- GaAsSb (Sb content 12.5%)/AlAsP (P content 18.75%) heterostructure, coherently strained to (001)-oriented In₀.₃₇₅Al₀.₆₂₅As: ML-HSE06 with spin–orbit coupling (remark: this method failed a lab check) electron barrier from GaAs₀.₈₇₅Sb₀.₁₂₅ into AlAs₀.₈₁₂₅P₀.₁₈₇₅ 0.2 eV
- In₀.₉₃₇₅Al₀.₀₆₂₅As₀.₈₇₅Sb₀.₁₂₅/In₀.₅₆₂₅Al₀.₄₃₇₅As₀.₁₈₇₅Sb₀.₈₁₂₅ heterostructure, coherently strained to (001)-oriented GaSb: ML-HSE06 with spin–orbit coupling (remark: this method failed a lab check) electron barrier from In₀.₉₃₇₅Al₀.₀₆₂₅As₀.₈₇₅Sb₀.₁₂₅ into In₀.₅₆₂₅Al₀.₄₃₇₅As₀.₁₈₇₅Sb₀.₈₁₂₅ 1.0 eV